Estimated by a model fitted to DFT

formula; space group; system; functional; remark; result
monoclinic HfO2; -; interstitial Co atom immediately neighbouring the Ca-on-Hf substitution; surrogate HSE06; shallow levels aren't counted; transition level above valence band (-1/-2) 4.54 eV
monoclinic ZrO2; -; B_Zr-Si_Zr pair; surrogate HSE06; shallow levels aren't counted; 0/-1 thermodynamic level (from VBM) 1.13 eV
wurtzite GaN; -; complex of substitutional C on the Ga site and C at an interstitial site at nearest-neighbour separation; ML-estimated HSE06; -; charge-neutral pair binding energy 3.64 eV
3C-SiC; F-43m; P on C's site next to interstitial Be; estimated HSE06; shallow levels aren't counted; transition level above valence band (+3/+1) 1.45 eV
β-Si3N4; P63/m; nearest-neighbour pair of an extra K atom between lattice sites and the Si_N substitutional defect; ML-estimated HSE06; shallow levels aren't counted; transition level above valence band (+2/0) 2.49 eV
alpha-Al2O3; R-3c; Be_Al substitution next to N at an O site; ML-predicted HSE06; shallow levels aren't counted; transition level for +4/+3 relative to the VBM 0.6 eV
rock-salt MgO; -; K_i defect paired with an interstitial H atom at nearest-neighbour distance; ML-HSE06; -; equilibrium binding energy at the conduction band's bottom 0.78 eV
zinc-blende GaAs; -; single F interstitial in the first coordination shell of substitutional Cu on the Ga site; ML-estimated HSE06; -; binding energy (positive if they attract) (Cu_Ga(0) + F_i(-1) → Cu_Ga–F_i(-1)) 0.53 eV
bulk hexagonal BN; -; Y_B-Zr_B complex; estimated HSE06; shallow levels aren't counted; +2/+1 transition level relative to the CBM (downward) 5.14 eV
wurtzite ZnO; -; nearest-neighbour configuration of interstitial Na and the Cu-on-Zn substitution; estimated HSE06; shallow levels aren't counted; thermodynamic charge transition level (+1/0) from the valence band 1.86 eV
diamond-cubic Ge; Fd-3m; complex of an extra, interstitial Fe atom and interstitial Na; ML-HSE06; -; neutral-state association energy 0.17 eV
CaF2; Fm-3m; Be_Ca + V_Ca complex carrying total charge -2, fluorite-type; ML-HSE06; -; migration barrier 1.34 eV
α-quartz SiO2; -; C on Si's site next to interstitial Fe; ML-estimated HSE06; -; binding energy for E_F pinned at mid-gap 0.81 eV
c-In2O3; -; complex of Mn at an interstitial site and the Mo-on-In substitution at nearest-neighbour separation; estimated HSE06; -; energy released by the reaction Mo_In(+1) + Mn_i(0) → Mo_In–Mn_i(+1) 0.53 eV
diamond cubic Si; Fd-3m; one Pt atom in place of a host Si atom and the N interstitial side by side; surrogate HSE06; -; binding energy (positive if they attract) (Pt_Si(0) + N_i(+1) → Pt_Si–N_i(+1)) 1.31 eV
wurtzite AlN; P63mc; Ga on N's site next to Li on Al's site; surrogate HSE06; -; binding energy (positive if they attract) (Ga_N(-1) + Li_Al(-2) → Ga_N–Li_Al(-3)) -0.72 eV
β-Ga2O3; -; nearest-neighbour configuration of C substituting for Ga and a single Be atom replacing Ga; ML-estimated HSE06; -; binding energy of the neutral pair 3.61 eV